Predictions of a model fitted to DFT for materials that may not exist (not first-principles results).

## β-barium orthotitanate, migration of the Ba vacancy, ion charge: 2, path: the easiest
ML-r²SCAN on a learned potential's paths results
activation barrier for hopping: 1.6 eV

## magnesium cadmium zinc oxide MgCdZn2O4 in I-42m, interstitial Cd diffusion, ion charge: 2, path: the easiest
ML-HSE06 on a learned potential's paths results
activation barrier for hopping: 0.5 eV

## LiCuZnGeS4 in P1, interstitial S diffusion, path: the easiest
ML-r²SCAN on a learned potential's paths results
activation barrier for hopping: 0.6 eV

## Cu6TaO8Cl in Fm-3m, migration of the Cu vacancy, ion charge: 2, path: the easiest
ML-r²SCAN+U on a learned potential's paths results
activation barrier for hopping: 1.1 eV

## aluminum gallium silver selenide AlGa3Ag4Se8 in P1, interstitial Ag diffusion, ion charge: 1, path: the easiest
ML-HSE06 on a learned potential's paths results
activation barrier for hopping: 0.1 eV

## Ni2Ga in Pnma, Ni migration by the vacancy mechanism, path: the easiest
ML-r²SCAN on a learned potential's paths results
activation barrier for hopping: 0.9 eV

## Li4Pb intermetallic in I4/m, migration of the Pb vacancy, path: the easiest
ML-r²SCAN on a learned potential's paths results
activation barrier for hopping: 1.5 eV

## calcium palladium zirconium oxide Ca2PdZrO6 in P21/c, migration of the O vacancy, ion charge: -2, path: the easiest
ML-HSE06 on a learned potential's paths results
activation barrier for hopping: 1.1 eV

## barium nickel oxide Ba2NiO3 in C2/c, migration of the O vacancy, ion charge: -2, path: the easiest
ML-r²SCAN on a learned potential's paths results
activation barrier for hopping: 0.8 eV

## V2ZnNiAg2O8 in Cmcm, O migration by the vacancy mechanism, charge: -2, path: the easiest
ML-r²SCAN on a learned potential's paths results
activation barrier for hopping: 0.8 eV

## Ca2Tm2Sn2W2N4O9 in P4bm, Ca migration by the vacancy mechanism, charge: 2, path: the easiest
ML-r²SCAN on a learned potential's paths results
activation barrier for hopping: 2.2 eV

## nickel palladium antimonide NiPd14Sb in Amm2, interstitial Pd diffusion, path: the easiest
ML-r²SCAN on a learned potential's paths results
activation barrier for hopping: 0.4 eV

## Sn2Te11As6 in R3m, Te migration by the vacancy mechanism, charge: -2, path: the easiest
ML-HSE06 on a learned potential's paths results
activation barrier for hopping: 0.9 eV

## RaGeO3 in R3m, Ra migration by the vacancy mechanism, charge: 2, path: the easiest
ML-r²SCAN on a learned potential's paths results
activation barrier for hopping: 2.7 eV

## cobalt dioxide in P-3m1, migration of the O vacancy, ion charge: -2, path: the easiest
ML-r²SCAN+U+rVV10 on a learned potential's paths results
activation barrier for hopping: 2.2 eV

## Hg2Ge2AsSb3 in C2, Hg migration by the interstitial mechanism, charge: 2, path: the easiest
ML-HSE06 on a learned potential's paths results
activation barrier for hopping: 0.5 eV

## sodium tantalum niobium oxide Na4Ta3NbO12 in R3, interstitial Na diffusion, ion charge: 1, path: the easiest
ML-r²SCAN on a learned potential's paths results
activation barrier for hopping: 0.5 eV

## digallium tritelluride in Cc, interstitial Ga diffusion, ion charge: 3, path: the easiest
ML-r²SCAN on a learned potential's paths results
activation barrier for hopping: 0.6 eV

## titanium disilicide in P6222, migration of the Si vacancy, path: the easiest
ML-r²SCAN on a learned potential's paths results
activation barrier for hopping: 0.3 eV

## mercury zinc telluride HgZnTe2 in Pmn21, migration of the Te vacancy, ion charge: -2, path: the easiest
ML-HSE06 on a learned potential's paths results
activation barrier for hopping: 1.0 eV

## NaIn3Al6Si6O21(BO3)3F in R3m, F migration by the vacancy mechanism, charge: -1, path: the easiest
ML-r²SCAN+U on a learned potential's paths results
activation barrier for hopping: 4.3 eV

## ZnIr2S4 in C2/m, Ir migration by the interstitial mechanism, charge: 2, path: the easiest
ML-HSE06 on a learned potential's paths results
activation barrier for hopping: 1.1 eV

## CdGa4As4Se in R3m, interstitial Cd diffusion, ion charge: 2, path: the easiest
ML-r²SCAN on a learned potential's paths results
activation barrier for hopping: 0.4 eV

## sodium scandium titanium nitride Na5Sc10Ti3N15 in C2/m, interstitial N diffusion, path: the easiest
ML-r²SCAN on a learned potential's paths results
activation barrier for hopping: 1.5 eV